{"formula": "InₓGa₁₋ₓAs (x = 0.3125)–In₀.₃₁₂₅Al₀.₂₅Ga₀.₄₃₇₅As₀.₂₅P₀.₇₅ heterointerface, strained to AlP₀.₅Sb₀.₅ (001)", "xc": "ML-HSE06 with spin–orbit coupling", "remark": "this method failed a lab check", "conduction band offset ΔE_c (positive if lower in In₀.₃₁₂₅Ga₀.₆₈₇₅As) [eV]": 0.64}
{"formula": "InP–InₓAl₁₋ₓAs (x = 0.5625) heterointerface, strained to GaAs (001)", "xc": "ML-HSE06 with spin–orbit coupling", "remark": "this method failed a lab check", "conduction band offset ΔE_c (positive if lower in InP) [eV]": 0.20}
{"formula": "GaAs₁₋ₓSbₓ (x = 0.25)–InₓGa₁₋ₓAs (x = 0.0625) heterointerface, strained to GaAs (001)", "xc": "ML-HSE06 with spin–orbit coupling", "remark": "this method failed a lab check", "conduction band offset ΔE_c (positive if lower in GaAs₀.₇₅Sb₀.₂₅) [eV]": -0.11}
{"formula": "In₀.₂₅Al₀.₇₅As₀.₅P₀.₅–ZnₓCd₁₋ₓSe (x = 0.875) heterointerface, strained to GaAs (110)", "xc": "ML-HSE06 with spin–orbit coupling", "remark": "this method failed a lab check", "conduction band offset ΔE_c (positive if lower in In₀.₂₅Al₀.₇₅As₀.₅P₀.₅) [eV]": -0.21}
{"formula": "In₀.₂₅Al₀.₇₅As₀.₁₂₅P₀.₈₇₅–GaP heterointerface, strained to GaP (001)", "xc": "ML-HSE06 with spin–orbit coupling", "remark": "this method failed a lab check", "conduction band offset ΔE_c (positive if lower in In₀.₂₅Al₀.₇₅As₀.₁₂₅P₀.₈₇₅) [eV]": 0.50}
{"formula": "GaAs–In₀.₁₂₅Al₀.₈₁₂₅Ga₀.₀₆₂₅As heterointerface, strained to In₀.₂₅Al₀.₇₅As (001)", "xc": "ML-HSE06 with spin–orbit coupling", "remark": "this method failed a lab check", "conduction band offset ΔE_c (positive if lower in GaAs) [eV]": 0.38}
{"formula": "Si–Si₀.₇₁₈₇₅Ge₀.₂₅Sn₀.₀₃₁₂₅ heterointerface, strained to Si₀.₇₅Ge₀.₂₅ (001)", "xc": "ML-HSE06 with spin–orbit coupling", "remark": "this method failed a lab check", "conduction band offset ΔE_c (positive if lower in Si) [eV]": 0.23}
{"formula": "In0.5625Ga0.4375As0.125P0.875/InAs0.25P0.75 on GaAs(001)", "xc": "ML-HSE06 with spin–orbit coupling", "remark": "this method failed a lab check", "conduction band offset ΔE_c (positive if lower in In₀.₅₆₂₅Ga₀.₄₃₇₅As₀.₁₂₅P₀.₈₇₅) [eV]": -0.30}
{"formula": "Al0.6875Ga0.3125As0.5Sb0.5/In0.75Ga0.25P on In0.25Al0.75As(001)", "xc": "ML-HSE06 with spin–orbit coupling", "remark": "this method failed a lab check", "conduction band offset ΔE_c (positive if lower in Al₀.₆₈₇₅Ga₀.₃₁₂₅As₀.₅Sb₀.₅) [eV]": -0.50}
{"formula": "AlₓGa₁₋ₓSb (x = 0.125)–InₓAl₁₋ₓSb (x = 0.25) heterointerface, strained to InP (110)", "xc": "ML-HSE06 with spin–orbit coupling", "remark": "this method failed a lab check", "conduction band offset ΔE_c (positive if lower in Al₀.₁₂₅Ga₀.₈₇₅Sb) [eV]": -0.07}
{"formula": "InAs–AlₓGa₁₋ₓSb (x = 0.75) heterointerface, strained to GaAs₀.₃₇₅Sb₀.₆₂₅ (001)", "xc": "ML-HSE06 with spin–orbit coupling", "remark": "this method failed a lab check", "conduction band offset ΔE_c (positive if lower in InAs) [eV]": 1.15}
{"formula": "GaP₁₋ₓSbₓ (x = 0.375)–GaAs₁₋ₓPₓ (x = 0.0625) heterointerface, strained to GaAs (110)", "xc": "ML-HSE06 with spin–orbit coupling", "remark": "this method failed a lab check", "conduction band offset ΔE_c (positive if lower in GaP₀.₆₂₅Sb₀.₃₇₅) [eV]": -0.26}